Output of a DFT surrogate:

Task: estimate the ML-r2SCAN result for Zn2CrFe6C3 (space group R-3m, #166).
Answer: colour CIELAB (L*) 77.0

Q: What does ML-r2SCAN give for MnIr7 (space group Fm-3m, #225)?
A: The colour CIELAB (L*) is 88.2.

Task: estimate the ML-r2SCAN result for Hf5Nb3 (space group R-3m, #166).
Answer: colour CIELAB (L*) 76.7

Task: estimate the ML-r2SCAN result for ZrGeRhAl (space group F-43m, #216).
Answer: colour CIELAB (L*) 74.7